Properties predicted by machine learning for materials that may not exist

ML-r2SCAN predicts that BNbO3 (R-3) has a hole mass of 1.74 m_e.
ML-r2SCAN predicts that Ti4BaO9 (P-6c2) has a hole mass of 3.9 m_e.
ML-r2SCAN+U+rVV10 gives MgRb2Br4Cl2 (I4/mmm) a hole mass of 1.57 m_e.
ML-r2SCAN predicts that RbScSbO4F (Pna2_1) has a hole mass of 7.3 m_e.